Properties predicted by machine learning for known or invented materials (not first-principles results)

We ran ML-DFT-r2SCAN on amorphous As64Mg36 oxide (remark: a learned potential made the glass) and found that its energy of formation is -2.25 eV/atom. We ran ML-DFT-r2SCAN on amorphous Y45Al40Si15 oxide (remark: a learned potential made the glass) and found that its energy of formation is -3.41 eV/atom. We ran ML-r2SCAN+D3 on Se74Te15Al11 glass (remark: a learned potential made the glass) and found that its energy of formation is -0.11 eV/atom. We ran ML-DFT-r2SCAN on a-Si–Ta–Ti–O–N (18.5 at.% Si, 9.9 at.% Ta, 4.6 at.% Ti, 58.9 at.% O and 8 at.% N) (remark: a learned potential made the glass) and found that its energy of formation is -2.68 eV/atom. We ran ML-DFT-r2SCAN on amorphous Ta56Si22Al22 oxide (remark: a learned potential made the glass) and found that its energy of formation is -2.96 eV/atom. We ran ML-DFT-r2SCAN on Si0.65Al0.35O1.44N0.25 glass (remark: a learned potential made the glass) and found that its energy of formation is -2.64 eV/atom. We ran ML-r2SCAN+D3 on amorphous As38Ge4Te58 (remark: a learned potential made the glass) and found that its energy of formation is 0.11 eV/atom. When As51Te22S21Ge6 glass is calculated with ML-r2SCAN+D3 (remark: a learned potential made the glass), the energy of formation is 0.04 eV/atom. When amorphous Se69Ta28Sc3 oxide is calculated with ML-DFT-r2SCAN (remark: a learned potential made the glass), the energy of formation is -1.97 eV/atom. When amorphous As85Y15 oxynitride with 29% N is calculated with ML-DFT-r2SCAN (remark: a learned potential made the glass), the energy of formation is -1.62 eV/atom. We ran ML-DFT-r2SCAN on Sc2O3-doped SiO2 glass (6.4 mol% Sc2O3) (remark: a learned potential made the glass) and found that its energy of formation is -2.99 eV/atom. When Se78Ge22 glass is calculated with ML-r2SCAN+D3 (remark: a learned potential made the glass), the energy of formation is -0.10 eV/atom. We ran ML-DFT-r2SCAN on Y2O3/MgO/Sc2O3-doped SiO2 glass (6 mol% Y2O3, 4.3 mol% MgO and 2.7 mol% Sc2O3) (remark: a learned potential made the glass) and found that its energy of formation is -3.03 eV/atom. We ran ML-DFT-r2SCAN on Al2O3-Sc2O3-TiO2-SiO2 glass (26.4 mol% TiO2, 19.8 mol% Sc2O3 and 8.3 mol% SiO2, balance Al2O3) (remark: a learned potential made the glass) and found that its energy of formation is -3.24 eV/atom. We ran ML-DFT-r2SCAN on Si0.45Al0.31Ta0.24O1.43N0.36 glass (remark: a learned potential made the glass) and found that its energy of formation is -2.53 eV/atom. When amorphous Ta45Sb29La26 oxynitride with 40% N is calculated with ML-DFT-r2SCAN (remark: a learned potential made the glass), the energy of formation is -2.06 eV/atom. We ran ML-DFT-r2SCAN on SiO2-Sc2O3-Al2O3-Y2O3 glass (23.7 mol% Sc2O3, 18 mol% Al2O3 and 2.2 mol% Y2O3, balance SiO2) (remark: a learned potential made the glass) and found that its energy of formation is -3.24 eV/atom. We ran ML-DFT-r2SCAN on Sr0.64Si0.36O0.91N0.3 glass (remark: a learned potential made the glass) and found that its energy of formation is -2.59 eV/atom. When SiO2-Ta2O5-Sc2O3 glass (22.8 mol% Ta2O5 and 3.8 mol% Sc2O3, balance SiO2) is calculated with ML-DFT-r2SCAN (remark: a learned potential made the glass), the energy of formation is -2.97 eV/atom. We ran ML-DFT-r2SCAN on amorphous Si58Al39Mg3 oxide (remark: a learned potential made the glass) and found that its energy of formation is -2.98 eV/atom. We ran ML-r2SCAN+D3 on amorphous Ge51Ga9As4Se36 (remark: a learned potential made the glass) and found that its energy of formation is -0.13 eV/atom. We ran ML-DFT-r2SCAN on amorphous Si68Mg18Sc14 oxide (remark: a learned potential made the glass) and found that its energy of formation is -3.01 eV/atom. We ran ML-DFT-r2SCAN on a-Sr–Si–Y–O–N (20.9 at.% Sr, 18.7 at.% Si, 3.9 at.% Y, 40.6 at.% O and 15.8 at.% N) (remark: a learned potential made the glass) and found that its energy of formation is -2.64 eV/atom. When amorphous Al60Si40 oxynitride with 11% N is calculated with ML-DFT-r2SCAN (remark: a learned potential made the glass), the energy of formation is -2.79 eV/atom. We ran ML-DFT-r2SCAN on MgO-SiO2-Al2O3 glass (47.9 mol% SiO2 and 4.2 mol% Al2O3, balance MgO) (remark: a learned potential made the glass) and found that its energy of formation is -2.95 eV/atom. We ran ML-DFT-r2SCAN on Ta0.48Si0.43Al0.09O1.79N0.27 glass (remark: a learned potential made the glass) and found that its energy of formation is -2.65 eV/atom. When Te56Se30As14 glass is calculated with ML-r2SCAN+D3 (remark: a learned potential made the glass), the energy of formation is 0.08 eV/atom. We ran ML-r2SCAN+D3 on Te38Sb31As23Se8 glass (remark: a learned potential made the glass) and found that its energy of formation is 0.02 eV/atom. When SiO2-SrO-Sc2O3 glass (35.5 mol% SrO and 7.5 mol% Sc2O3, balance SiO2) is calculated with ML-DFT-r2SCAN (remark: a learned potential made the glass), the energy of formation is -3.20 eV/atom. When amorphous Al68As32 oxide is calculated with ML-DFT-r2SCAN (remark: a learned potential made the glass), the energy of formation is -2.74 eV/atom. We ran ML-DFT-r2SCAN on Ta0.59Si0.41O1.81N0.32 glass (remark: a learned potential made the glass) and found that its energy of formation is -2.59 eV/atom. We ran ML-DFT-r2SCAN on Ta2O5/SrO-doped MgO glass (9.9 mol% Ta2O5 and 7.7 mol% SrO) (remark: a learned potential made the glass) and found that its energy of formation is -2.88 eV/atom.